trigonal SiTe2 (10-10)/rhombohedral Bi2Te2S (0001) interface
functional: ML-r2SCAN+rVV10 with HSE06 band edges
remark: this method failed a lab check
electron barrier: -0.29 eV